Formula	Space group	Case	Theory	Remark	Result
Al$_{8}$Cu$_{3}$GaO$_{15}$	#1	-	ML-HSE	without LO-TO splitting	highest phonon wavenumber at q = 0 (without LO–TO splitting) 861 cm⁻¹
MgS	F-43m	neutral Mg vacancy, Mg-rich	ML-r²SCAN	-	E$_{form}$ 6.71 eV
Tl3Ga on amorphous HfO2	-	-	ML-r²SCAN	a learned potential made the glass	work of adhesion W$_{ad}$ for rigid separation 0.39 J/m²
Mg$_{2}$O$_{8}$Sn$_{3}$	#166	-	ML-r²SCAN+rVV10	-	modulus of rigidity (G) 54 GPa
Cu$_{4}$Ir$_{4}$La$_{3}$(110) slab	#217	-	ML-r²SCAN	-	surface energy σ 1.45 J/m²
CaFeO2	P-421m	-	ML-r²SCAN	-	optical dielectric constant 5.04
Fe$_{16}$Sc$_{6}$Si$_{7}$	#139	-	ML-r²SCAN	-	bulk modulus 126 GPa
AlB2-type YSi$_{2}$(10$\bar{1}$0)/tetragonal CuAlS$_{2}$(101) interface	-	-	ML-r²SCAN+rVV10 with HSE06 band edges	this method failed a lab check	Schottky barrier to the conduction band 1.80 eV
interface of InAs with In$_{0.875}$Al$_{0.125}$As$_{0.8125}$Sb$_{0.1875}$ on GaSb(001)	-	-	ML-HSE06 with spin–orbit coupling	this method failed a lab check	VBO (first layer relative to the second layer) -0.12 eV
amorphous Ga$_{0.7}$In$_{0.3}$O$_{1.09}$N$_{0.27}$/GaSb stack	-	-	ML-r²SCAN with hybrid band edges	a learned potential made the glass; this method failed a lab check	CBO (insulator relative to the semiconductor) -0.42 eV
Zr3Mo	Imm2	-	ML-r²SCAN	-	ħω_p 4.35 eV
Cs$_{2}$Na$_{3}$O$_{6}$Tc	#12	-	ML-r²SCAN	-	hole mass 7.2 mₑ
amorphous Si74Al15Ca11 oxide	-	-	ML-r²SCAN+rVV10	a learned potential made the glass	density ρ 2.41 g cm⁻³
ZnPRhO4	P4122	-	ML-r²SCAN+U	-	E$_{f}$ -1.77 eV/atom
Tl2Te3	Pbcn	-	ML-r²SCAN	-	optical dielectric constant 17.3
CuIn$_{2}$KPt$_{5}$Te$_{2}$	#1	-	ML-r²SCAN+rVV10	-	E$_{f}$ -0.41 eV/atom